# Approximate values from a learned model for known or invented materials

| crystal | symmetry | case | theory | adsorption energy of NH3 by HSE06+D4 [eV] |
|---|---|---|---|---|
| Hf₂SnP | #160 | (0001)-oriented surface | an ML model of the study of adsorption in HSE06+D4 (starting from r2SCAN's structures) | -1.59 |